Machine-learning estimates, not calculations

## Cu(111) bonded to Sb₂O₃(100)
ML-r2SCAN+rVV10 results
remark: this method failed a lab check: a work of adhesion's change between two substrates
interfacial cleavage energy: 0.49 J m-2

## P3̄m1 CaZn₂As₂(101̄1) on a P4/mmm Ca₃BN₃(110) substrate
ML-r2SCAN+rVV10 results
work of separation (WoS): 0.79 J m-2

## F4̄3m LiZnN(110) on a Pnma SrIn₂O₄(101) substrate
ML-r2SCAN+rVV10 results
work of separation (WoS): 1.5 J m-2

## Ti(0001) bonded to GaN(112̄0)
ML-r2SCAN+rVV10 results
remark: this method failed its lab check
interfacial cleavage energy: 3.58 J m-2

## Pm-3m ZrRu(111) on P-31m InSiTe3(0001)
ML-r2SCAN+rVV10 results
remark: this method failed a lab check: work of separation
work of separation (WoS): 2.53 J m-2

## I4/mmm Ca₄P₂O(001) on a Pnma PbCl₂(001) substrate
ML-r2SCAN+rVV10 results
work of separation (WoS): 0.61 J m-2

## Pm-3m PaIr3(110) on P-6m2 TaN(11-20)
ML-r2SCAN+rVV10 results
work of separation (WoS): 4.55 J m-2

## I4/mcm Mo₅Si₃(110) on a R3̄m BaNiF₆(101̄0) substrate
ML-r2SCAN+rVV10 results
remark: this method failed a lab check: work of separation
work of separation (WoS): 2.72 J m-2